At the ML-r2SCAN+U level, Ba4Ti4Al4InFe3O24 in P-3 shows a phonon contribution to the Helmholtz free energy (T = 200 K) of 59.3 meV/atom.
At the ML-r2SCAN level, GaTl3S3 in P21/m shows a phonon contribution to the Helmholtz free energy (T = 200 K) of -21.9 meV/atom.